At the ML-r²SCAN level, trigonal MgCoIO$_6$ [No. 150] shows a maximum phonon frequency of 775 1/cm.
At the ML-r²SCAN level, the (011) facet of δ-Al(OH)$_3$ shows an estimated E$_{gap}$ at the surface of 5.7 eV.